{"compound": "Au1 O4 Sb1", "space_group": "C2/c", "method": "ML-r2SCAN meta-GGA", "κL (avg., isotopically pure, 300 K, r2SCAN-BTE) [W m⁻¹ K⁻¹]": 12.9}